# Values estimated by a neural network for materials that may not exist (not calculations)

zinc hexafluorogermanate (space group #8) was studied in ML-DFT (r2SCAN), where its static k value equals 5.87.
Within ML-DFT (r2SCAN), Sr2CoInO5 (space group #2) is found to have a static k value of 16.6.
Within ML-r2SCAN and PBEsol+U, CdAl2Te4 (space group #129) is found to have a static k value of 10.4.
Within ML-DFT (r2SCAN), kappa-aluminum trifluoride is found to have a static k value of 4.71.
Within ML-DFT (r2SCAN), Ba3Ca3Mg2Cd2O10 (space group #166) is found to have a static k value of 19.4.
MgB2S4 (space group #82) was studied in ML-DFT (r2SCAN), where its static k value equals 8.2.
Ba2CaMoO6 (space group #12) was studied in ML-r2SCANh, where its static k value equals 28.0.
Within ML-DFT (r2SCAN), La3FeAlS7 (space group #173) is found to have a static k value of 18.6.
Ra4Ba2Hf5GeO18 (space group #164) was studied in ML-DFT (r2SCAN), where its static k value equals 34.7.
NH4Co(HSnS2)I2 (space group C2/c) was studied in ML-r2SCAN+U+rVV10 and HSE06, where its static k value equals 13.4.
Within ML-r2SCAN and HSE06, Sm2MgSnO6 (space group #14) is found to have a static k value of 16.7.
Within ML-PBEsol+U, Ag3CuF12 (space group #2) is found to have a static k value of 8.6.
Ba3La6GeSe14 (space group I-42d) was studied in ML-r2SCAN and r2SCAN+rVV10, where its static k value equals 18.2.
RaCuO2 (space group #123) was studied in ML-PBEsol+U, where its static k value equals 20.2.
barium iodide (space group #164) was studied in ML-r2SCAN and r2SCAN+rVV10, where its static k value equals 6.28.
CaFeO2 (space group P-421m) was studied in ML-hybrid DFT (HSE06), where its static k value equals 13.9.
Ba2EuTaO6 (space group #148) was studied in ML-r2SCAN and HSE06, where its static k value equals 37.9.
Ca2MnGeO6 (space group #14) was studied in ML-r2SCAN+U and HSE06, where its static k value equals 20.8.
K3VO2S2 (space group #14) was studied in ML-DFT (r2SCAN), where its static k value equals 6.8.
Ba4Al3Ni2BO12 (space group #2) was studied in ML-r2SCAN and HSE06, where its static k value equals 10.4.
KLiHf2Si4O12 (space group #12) was studied in ML-r2SCAN+U and HSE06, where its static k value equals 8.2.
Within ML-DFT (r2SCAN), Y6Te2Se3N6O5F4 (space group P-1) is found to have a static k value of 15.9.
Within ML-DFT (r2SCAN), KSr(BH4)3 (space group Pna21) is found to have a static k value of 6.03.
Within ML-r2SCAN and r2SCAN+rVV10, YGaSe3 (space group #160) is found to have a static k value of 11.9.